According to ML-HSE06, a (001)-oriented surface of orthorhombic SrZrF$_{6}$ (strontium hexafluorozirconate) in Cmme, No. 67 (from the bulk band edges) has a valence band maximum below the vacuum level of 10.60 eV. According to ML-HSE06+SOC, the Mg$_{0.9375}$Cd$_{0.0625}$Se/InAs heterojunction on InP(110) (remark: this method failed a lab check) has a CBO (second layer − the first layer) of -1.07 eV. At the ML-r2SCAN with HSE06 band edges level, Ni$_{3}$B on an InGaAs$_{2}$(110) substrate (remark: this method failed a lab check) shows a φ$_{Bn}$ of -0.09 eV. At the ML-HSE06+SOC level, the InAs/Ga$_{0.8125}$In$_{0.1875}$Sb heterojunction on MgSe$_{0.5625}$Te$_{0.4375}$(110) (remark: this method failed a lab check) shows a CBO (second layer − the first layer) of 0.90 eV. At the ML-r2SCAN+rVV10 level, rhombohedral Sn$_{2}$MgCaTe$_{4}$ in R$\bar{3}$m, No. 166 (remark: without LO-TO splitting) shows a highest Γ-point phonon frequency of 224 1/cm. At the ML-r2SCAN+rVV10 level, amorphous Se$_{85}$S$_{8}$As$_{7}$ (remark: a learned potential made the glass) shows an energy of formation from the elements of 0.08 eV/atom. At the ML-r2SCAN level, TmMn6Ga2Sn4 in P6/mmm shows a modulus of rigidity (G) of 55 GPa. At the ML-HSE06 level, amorphous Sb22Te37Se41 (remark: a learned potential made the glass) shows a predicted band gap excluding tail states of 1.28 eV. At the ML-r2SCAN level, trigonal ZnAgScSb$_{2}$ in P3m1, No. 156 (remark: without LO-TO splitting) shows a highest Γ-point phonon frequency of 213 1/cm. At the ML-r2SCAN level, orthorhombic CoWNb (110) in Imma, No. 74 shows an E$_{surf}$ of 3.10 J m⁻². At the ML-r2SCAN level, tetragonal Ir$_{4}$MgB$_{4}$ in P4$_{2}$/n, No. 86 shows an ω$_{p}$ of 2.96 eV. According to ML-r2SCAN+rVV10 with HSE06 band edges, Pnnm FeSe2(010) on Pnma LaGaO3(100) has a VBO (film − the substrate) of 2.90 eV.